Approximate values: calculated results with some random noise added.

Here the complex binding energy for neutral pair from neutral constituents (energy released on pairing) for the (O(C)–Mg(Si)) defect complex in 4H-silicon carbide (#186) is given by approximate HSE as about 6.33 eV.
For the (Li(i)–Li(Ga)) defect complex in beta-gallium oxide, approximate HSE gives the complex binding energy for neutral pair from neutral constituents (energy released on pairing) as about 4.0 eV.
For a system consisting of the (Sn(C)–As(C)) defect complex in diamond (carbon) (remark: As_C–Sn_C(0) may not be converged), the approximate HSE complex binding energy for neutral pair from neutral constituents (energy released on pairing) is -2.5 eV.
The complex binding energy for neutral pair from neutral constituents (energy released on pairing) for the (H(i)–O(P)) defect complex in zinc-blende indium phosphide (#216) (remark: O_P–H_i(0) has rearranged away from the named sites), according to approximate HSE, is 1.12 eV.
